These calculated values have been blurred a little, so none is exact

- rutile GeO2, H_i interstitial beside the O vacancy: approximate HSE06 (remark: the atom fills the vacancy) binding energy with pair and constituents neutral 0.78 eV
- germanium, vacant Ge site next to interstitial Li: approximate HSE06 (remark: the atom fills the vacancy) neutral binding energy 1.01 eV
- HfZrO4 (Pc), Si_Hf-H_i complex, an ordered alloy: approximate HSE06 equilibrium binding energy at the host's own trapped hole's level -0.16 eV
- diamond cubic Si (Fd-3m), nearest-neighbor pair of platinum at a silicon site and an Al_Si substitution: approximate HSE06 complex binding energy, Al_Si(-1) + Pt_Si(+1) → Al_Si–Pt_Si(0) 1.26 eV
- beta-Si3N4, magnesium in place of one silicon atom paired with a nitrogen vacancy: approximate HSE06 charge-conserving binding energy for Mg_Si(-2) + v_N(0) → Mg_Si–v_N(-2) 1.3 eV
- 4H-SiC (P63mc), nearest-neighbour configuration of a single O interstitial and the Si monovacancy: approximate HSE06 (remark: v_Si–O_i(0) can rearrange into a lower defect; v_Si–O_i can rearrange into a lower defect; v_Si can rearrange into a lower defect) equilibrium binding energy at mid-gap 3.07 eV
- monoclinic HfO2, N on O's site next to Sc on Hf's site: approximate HSE06 (remark: N_O–Sc_Hf(+4) has rearranged away from the named sites) binding energy of the pair in charge state +4 2.05 eV
- anatase TiO2, Al on the Ti sublattice paired with interstitial H at nearest-neighbour distance: approximate HSE06 binding energy of the pair in charge state 0 0.22 eV
- wurtzite GaN, Be_Ga-Li_Ga pair: approximate HSE06 binding energy (Fermi level at mid-gap) -0.52 eV
- BN (F-43m), first-neighbour pair formed by one Si atom in place of a host B atom and one Si atom in place of a host B atom: approximate HSE06 binding energy associated with Si_B(0) + Si_B(+1) → Si_B–Si_B(+1) 0.88 eV
- hexagonal La2O3 (P-3m1), nearest-neighbour pair of Hf on the La sublattice and the Y-on-La substitution: approximate HSE06 pair binding energy at total charge +1 0 eV
- zinc-blende GaAs, As on Ga's site next to O on As's site: approximate HSE06 (remark: the host may rearrange around O_As(-1)) binding energy of the -1 complex 1.48 eV